Properties predicted by machine learning for materials that may not exist (not first-principles results):

Within ML-r2SCAN, orthorhombic Hf9Bi3SeS3(010) surface [#63] is found to have a work function of 3.8 eV.
hexagonal Au2Ga2Mg(10-10) surface [#194] was studied in ML-r2SCAN, where its surface energy equals 0.9 J/m2.
Within ML-r2SCAN, Mo7B4C4 [Immm] is found to have a phonon-limited resistivity at 300 K of 42 μΩ cm.
N_Se in monoclinic Ga2Se3 [#9] was studied in ML-r²SCAN with HSE06 band edges (remark: further charges may be stable), where its transition level above valence band (0/-1) equals 0.3 eV.
tetragonal Rb2ZrAs2 [#132] was studied in ML-r²SCAN+rVV10, where its mean lattice thermal conductivity with one isotope of each element at 300 K by the Boltzmann equation in r2SCAN equals 1.1 W/(m K).
Within ML-rev-vdW-DF2, triclinic Sn(AsH3)ICl [#1] is found to have an energy of formation of -0.3 eV/atom.
orthorhombic Ti3Mn2Ga6 [#59] was studied in ML-r2SCAN, where its plasma frequency equals 2.2 eV.
Within ML-HSE06 + spin-orbit coupling, the Zn0.375Cd0.625Se/Ga0.875Al0.125P interface (substrate: InP(001)) (remark: this method failed a lab check) is found to have an electron barrier from the first layer into the second of 0.3 eV.
Within ML-r²SCAN+rVV10, tetragonal ZrInBi(001) surface [#129] is found to have a work function of 4.3 eV.
Within ML-HSE06, Si_Al in monoclinic Al4As2Se3 [#8] (remark: further charges may be stable) is found to have a transition level above valence band (+1/0) of 1.9 eV.
rhombohedral Hf5Mn6Ag2Mo8Ru [#166] was studied in ML-r2SCAN, where its plasma frequency equals 2.1 eV.
iron diarsenide (101) on strontium manganite (100) was studied in ML-r²SCAN+rVV10 (remark: this method failed a lab check), where its work of separation equals 2.6 J/m².